These calculated values have been blurred a little, so none is exact

Task: estimate the approximate HSE06 result for the S_As-V_Ga pair in zinc-blende GaAs [F-43m] (remark: v_Ga can rearrange into a lower defect).
Answer: energy lowering upon pairing, S_As(+1) + v_Ga(-1) → S_As–v_Ga(0) 1.2 eV

Task: estimate the approximate HSE06 result for Ca on the Ga site next to Li in place of one Ga atom in β-Ga2O3.
Answer: stabilization energy of the pair in Ca_Ga(-1) + Li_Ga(+1) → Ca_Ga–Li_Ga(0) 1.85 eV

Task: estimate the approximate HSE06 result for the O-on-N substitution next to C occupying one Si site in β-Si3N4 (remark: the host may rearrange around O_N(0)).
Answer: binding energy associated with C_Si(0) + O_N(0) → C_Si–O_N(0) 2.76 eV

Task: estimate the approximate HSE06 result for one O atom in place of a host P atom and the V_P defect on neighbouring sites in zinc-blende GaP [F-43m] (remark: the host may rearrange around O_P–v_P(+2); O_P–v_P can rearrange into a lower defect; v_P can rearrange into a lower defect).
Answer: binding energy (positive if they attract) (O_P(+1) + v_P(+1) → O_P–v_P(+2)) 0.71 eV

Q: What does approximate HSE06 give for the nearest-neighbour configuration of the Sn vacancy and the Ga_Sn substitutional defect in romarchite (SnO)?
A: The binding energy in the neutral charge state is 1.27 eV.

Task: estimate the approximate HSE06 result for one F atom in an interstitial position immediately neighbouring one Ga atom in place of a host Si atom in 4H-SiC.
Answer: pair binding energy at total charge 0 0.77 eV

Q: What does approximate r2SCAN give for O migration by the interstitial mechanism in C [Fd-3m] (diamond-cubic, charge 0)?
A: The migration barrier (in all three dimensions) is 3.01 eV.

Task: estimate the approximate r2SCAN result for As-site P with an adjacent As vacancy, q = -1 in BAs [F-43m] (zinc-blende, unpaired electrons: 2) (remark: In r2SCAN the search met a form with two or more host atoms on other elements' sites, 4.1 eV under the path's top).
Answer: migration enthalpy (in all three dimensions) 6.06 eV

Q: What does approximate HSE06 give for a H interstitial next to an extra, interstitial H atom in wurtzite BeO?
A: The binding energy (positive if they attract) (H_i(+1) + H_i(+1) → H_i–H_i(+2)) is -0.34 eV.

Task: estimate the approximate HSE06 result for interstitial Li beside a vacancy on the Si site in diamond cubic Si.
Answer: binding energy (positive if they attract) (v_Si(0) + Li_i(+1) → v_Si–Li_i(+1)) 0.06 eV

Q: What does approximate HSE06 give for the nearest-neighbour configuration of N on the O sublattice and Hf on the Si sublattice in α-quartz SiO2 (remark: Hf_Si–N_O(+3) may not be converged)?
A: The thermodynamic +3/+2 level above the valence band is 0.27 eV.

Q: What does approximate HSE06 give for the nearest-neighbour pair of one Zn atom in place of a host In atom and a vacancy on the In sublattice in bixbyite In2O3 (remark: Zn_In–v_In(-4) may not be converged)?
A: The transition level above valence band (-1/-4) is 2.38 eV.

Task: estimate the approximate HSE06 result for a C atom occupying a S site next to a H interstitial in tungstenite (WS2) [P63/mmc].
Answer: charge-neutral pair binding energy 3.43 eV

Q: What does approximate HSE06 give for a complex of S at an O site and an extra, interstitial Li atom in monoclinic HfO2 [P21/c] (remark: S_O–Li_i(+5) may not be converged; a level of S_O–Li_i may be missing)?
A: The energy released by the reaction S_O(+4) + Li_i(+1) → S_O–Li_i(+5) is -0.64 eV.

Q: What does approximate HSE06 give for Cl_O bound to a nearest-neighbour O vacancy [+3] in garnet Y3Al5O12?
A: The rate-limiting migration barrier (in all three dimensions) is 2.09 eV.

Task: estimate the approximate HSE06 result for Zn substituting for Al directly beside Zn at a site normally held by Al in wurtzite AlN.
Answer: charge-conserving binding energy for Zn_Al(0) + Zn_Al(0) → Zn_Al–Zn_Al(0) 0.24 eV

Task: estimate the approximate HSE06 result for a V_N vacancy paired with a vacancy on the silicon site in Si2N2O [Cmc21] (remark: v_N–v_Si can rearrange into a lower defect).
Answer: +2/+1 level relative to the VBM 0.75 eV

Task: estimate the approximate HSE06 result for Be at a site normally held by B as a nearest neighbour of the N-on-B substitution in bulk hexagonal BN.
Answer: binding energy for all-neutral constituents 3.18 eV

Task: estimate the approximate r2SCAN result for the interstitial Br atom with charge +1 in InGaZnO4 (ordered crystalline).
Answer: energy barrier for diffusion (excluding formation) (along [0 1 0]) 1.39 eV

Task: estimate the approximate r2SCAN result for Re(Co) diffusing via V(Co) in CoSi2 (fluorite-type).
Answer: migration enthalpy (in all three dimensions) 2.22 eV

Q: What does approximate HSE06 give for Al on Zr's site next to Ta on Hf's site in HfZrO4 [Pc] (an ordered alloy) (remark: some electrons of Al_Zr–Ta_Hf(-4) may be the host's own; some electrons of Ta_Hf(-3) may be the host's own)?
A: The binding energy for Al_Zr(-1) + Ta_Hf(-3) → Al_Zr–Ta_Hf(-4) is -0.35 eV.

Q: What does approximate HSE06 give for the 1NN complex of substitutional Al on the Zr site with the C-on-O substitution in monoclinic ZrO2?
A: The stabilization energy of the pair in Al_Zr(-1) + C_O(+2) → Al_Zr–C_O(+1) is 2.24 eV.

Task: estimate the approximate HSE06 result for the nearest-neighbour configuration of Ga occupying one Al site and a single C atom replacing Al in α-Al2O3.
Answer: energy released by the reaction C_Al(+1) + Ga_Al(0) → C_Al–Ga_Al(+1) 0.47 eV

Task: estimate the approximate HSE06 result for substitutional Li on the Ga site with B on the Ga sublattice as its nearest neighbour in wurtzite GaN [P63mc].
Answer: binding energy (positive if they attract) (B_Ga(0) + Li_Ga(-1) → B_Ga–Li_Ga(-1)) 0.59 eV

Q: What does approximate r2SCAN give for migration of interstitial Co in MoS2 [P63/mmc] (bulk 2H, charge +1, unpaired electrons: 2)?
A: The migration enthalpy (within the (0 0 1) plane) is 0.63 eV.

Task: estimate the approximate r2SCAN result for vacancy-mediated Co diffusion in NiSi [Pnma] (orthorhombic, on Ni's site, paired with a vacancy of Ni).
Answer: migration barrier (along [0 1 0]) 2.96 eV

Q: What does approximate r2SCAN give for the Pd interstitial with charge 0 in YOF (rhombohedral)?
A: The activation energy for migration (within the (0 0 1) plane) is 1.1 eV.

Q: What does approximate HSE06 give for a nearest-neighbor pair of Y on the Zr site and an Y atom occupying a Zr site in zircon, ZrSiO4?
A: The binding energy, neutral complex from neutral partners is 0.3 eV.

Task: estimate the approximate HSE06 result for a complex of Hf in place of one Ge atom and a V_O vacancy in α-quartz GeO2.
Answer: +2/0 level, VBM-referenced 2.99 eV

Task: estimate the approximate HSE06 result for Mo migration by the interstitial mechanism in InGaAs2 [P-4m2] (ordered zinc-blende, charge +2, unpaired electrons: 2) (remark: The search reached its limit of time before it had tried every likely hop, so a lower path is likelier than usual; If the spin changes on the way, to 4 unpaired electrons, the barrier in r2SCAN could be as low as 0.62 eV; If the spin changes on the way, to 4 unpaired electrons, the barrier in HSE06 could be as low as 0.62 eV).
Answer: activation energy for migration (within the (0 0 1) plane) 0.58 eV

Q: What does approximate HSE06 give for interstitial zinc diffusion in WSe2 [P63/mmc] (bulk 2H, charge 0)?
A: The kinetic barrier to long-range diffusion (within the (0 0 1) plane) is 1.01 eV.